Approximate values: calculated results with some random noise added.

For the Sr(Hf)–Al(Zr) complex in HfZrO4 (Pc, an ordered alloy) (remark: the host may rearrange around Al_Zr–Sr_Hf(0); the host may rearrange around Al_Zr–Sr_Hf(-1)), the (0/-) thermodynamic transition level above the valence band edge at the approximate PBE0 level of theory is about 1.2 eV.
In approximate DFT-HSE06, the (-/2-) thermodynamic transition level above the valence band edge associated with the Ti(Mo)–O(S) complex in 2H-MoS2 is about 0.96 eV.
For the (0/-) thermodynamic transition level above the valence band edge of the Va(B)–Be(B) complex in cubic BN (remark: Be_B–v_B can rearrange into a lower defect), approximate DFT-HSE06 yields 1.39 eV.
For reference, the approximate DFT-HSE06 (4+/3+) thermodynamic transition level above the valence band edge for the N(O)–La(Zr) complex in monoclinic ZrO2 (P21/c) (remark: the host may rearrange around La_Zr–N_O(+4)) is 1.21 eV.
For a system consisting of the Va(O)–Mg(Al) complex in rhombohedral LaAlO3, the approximate DFT-HSE06 (+/0) thermodynamic transition level above the valence band edge is 3.7 eV.
The value we adopt for the approximate PBE0 (2-/4-) thermodynamic transition level above the valence band edge of the N(i)–F(O) complex in monoclinic HfO2 (remark: F_O–N_i(-2) can rearrange into a lower defect; F_O–N_i can rearrange into a lower defect; at or just beyond a band edge in HSE06) is about 5.83 eV.
Our approximate DFT-HSE06 estimate of the (-/2-) thermodynamic transition level above the valence band edge for the Va(O)–Sr(Hf) complex in HfZrO4 (Pc, an ordered alloy) is about 5.3 eV.
The approximate DFT-r2SCAN prediction for the (-/3-) thermodynamic transition level above the valence band edge of the Va(Mg)–B(Mg) complex in MgO (remark: at or just beyond a band edge in HSE06) is about 5.96 eV.
The approximate PBE0 value of the (5+/3+) thermodynamic transition level above the valence band edge for Cl on O's site next to Si on Zr's site in monoclinic ZrO2 (P21/c) (remark: Cl_O–Si_Zr(+5) can rearrange into a lower defect; Cl_O–Si_Zr(+5) may not be converged; the host may rearrange around Cl_O–Si_Zr(+3); the host may rearrange around Cl_O–Si_Zr(+5)) is 0.61 eV.
For a system consisting of Mg on Al's site next to S on N's site in wurtzite AlN (P63mc) (remark: at or just beyond a band edge in HSE06), the approximate PBE0 (0/-) thermodynamic transition level above the valence band edge is 6.10 eV.
The approximate DFT-HSE06 value of the (+/0) thermodynamic transition level above the valence band edge for the Lu(Hf)–Al(Hf) complex in baddeleyite-type HfO2 (remark: the host may rearrange around Al_Hf–Lu_Hf(+1); a lower state of Al_Hf–Lu_Hf(+1) may be missing; the host may rearrange around Al_Hf–Lu_Hf(0)) is 0.9 eV.
Modelling the Va(Al)–Zn(Al) complex in AlN (remark: Zn_Al–v_Al can rearrange into a lower defect) with approximate PBE0, one finds that the (0/-) thermodynamic transition level above the valence band edge is 1.4 eV.
[approximate DFT-r2SCAN] The (+/0) thermodynamic transition level above the valence band edge for the P(Si)–C(Si) complex in zinc-blende SiGe (F-43m, an ordered alloy) (remark: C_Si–P_Si(+1) can rearrange into a lower defect; C_Si–P_Si(0) can rearrange into a lower defect; at or just beyond a band edge in HSE06) is about 0.73 eV.
With approximate DFT-r2SCAN, the (2+/-) thermodynamic transition level above the valence band edge for Al on Zn's site next to a vacancy of Zn in InGaZnO4 (P2/m, an ordered alloy) (remark: the host may rearrange around Al_Zn–v_Zn(+2); a lower state of Al_Zn–v_Zn(+2) may be missing) is -0.43 eV.
With exchange and correlation described by approximate DFT-r2SCAN, the (2+/+) thermodynamic transition level above the valence band edge for Sc on Hf's site next to Ti on Hf's site in HfO2 (Pca21) (remark: the host may rearrange around Sc_Hf–Ti_Hf(+1); the host may rearrange around Sc_Hf–Ti_Hf(+2)) is about -0.42 eV.
For the S(O)–Mg(Hf) complex in m-HfO2, approximate DFT-r2SCAN gives the (0/2-) thermodynamic transition level above the valence band edge as about 1.20 eV.
Entry for S on O's site next to a vacancy of O in monoclinic HfO2 (P21/c) (remark: a level of S_O–v_O may be missing): approximate PBE0 (4+/2+) thermodynamic transition level above the valence band edge = 2.0 eV.
The approximate DFT-HSE06 value of the (-/2-) thermodynamic transition level above the valence band edge for the Mn(Ga)–Ca(Ga) complex in GaN is 2.6 eV.
